Estimates from a network trained on simulations:

We ran ML-r²SCAN on BaZrGa4 (space group Pmma) and found that its dielectric loss factor ε″ at 633 nm wavelength is 21.4.

When Ba2Rh3PtSb4 (space group P-4m2) is calculated with ML-r²SCAN, the dielectric loss factor ε″ at 633 nm wavelength is 10.0.

We ran ML-r²SCAN on La2Ni4Zn3 (space group Cmce) and found that its dielectric loss factor ε″ at 633 nm wavelength is 23.0.

When Ta2NiTe6 (space group C2/m) is calculated with ML-r2SCAN+rVV10, the dielectric loss factor ε″ at 633 nm wavelength is 11.2.

We ran ML-r²SCAN on InTiPtGa (space group F-43m) and found that its dielectric loss factor ε″ at 633 nm wavelength is 20.9.

When NiCuSn (space group P42/mmc) is calculated with ML-r²SCAN, the dielectric loss factor ε″ at 633 nm wavelength is 11.9.

When Fe4Rh3 (space group I4/mmm) is calculated with ML-r²SCAN, the dielectric loss factor ε″ at 633 nm wavelength is 26.2.

We ran ML-r²SCAN on Hf2Zr4Ge5Sb4As5 (space group P1) and found that its dielectric loss factor ε″ at 633 nm wavelength is 25.8.

We ran ML-r²SCAN on Nb10V12BiAs (space group Immm) and found that its dielectric loss factor ε″ at 633 nm wavelength is 26.8.

We ran ML-r²SCAN on La2Pt4AuSn3 (space group P-4m2) and found that its dielectric loss factor ε″ at 633 nm wavelength is 13.1.

When BaSrZnCu (space group P63/mmc) is calculated with ML-r2SCAN+rVV10, the dielectric loss factor ε″ at 633 nm wavelength is 7.4.

When Ta2Cr2C3 (space group R-3m) is calculated with ML-r²SCAN, the dielectric loss factor ε″ at 633 nm wavelength is 23.3.

We ran ML-r²SCAN on Y6Cu2Ag (space group P-62m) and found that its dielectric loss factor ε″ at 633 nm wavelength is 14.1.

When Ca3Cu8Ag (space group R3m) is calculated with ML-r²SCAN, the dielectric loss factor ε″ at 633 nm wavelength is 10.1.

We ran ML-r²SCAN on LaRh3GaGe (space group P-6m2) and found that its dielectric loss factor ε″ at 633 nm wavelength is 18.7.

When AgNiSe4 (space group P2/c) is calculated with ML-r²SCAN, the dielectric loss factor ε″ at 633 nm wavelength is 15.2.